At the ML-r²SCAN level, AgHfScZn (space group F-43m) shows a cohesive energy of the solid of 3.8 eV atom⁻¹.

According to ML-r²SCAN, Ca2O6RuSn (space group P2_1/c) has a longitudinal wave velocity of 7.2 km s⁻¹.